Estimates, from a fitted model

For each compound: ML-estimated energy gap [electron volts]; ML-estimated incompressibility [GPa]; ML-estimated thermal conductivity λ [W/(m K)]
La₂P₃Al 1.01 75 2.03
InTe₀.₅Se₀.₃₅S₀.₁₅ 0.84 35.3 0.78
Hg₀.₅₅Zn₀.₄₅Te 0.59 43.8 1.15
BaSnSeO6 4.06 85 4.16
PrBSiO5 (P31) 7.01 149 3.51
Na₂In₂OS₃ 2.91 44.3 1.92
TeTl₁₂SnPb₃Se₉ 0.45 27.7 0.331
Lu6Br8O49 (P-1) 3.48 23.3 2.13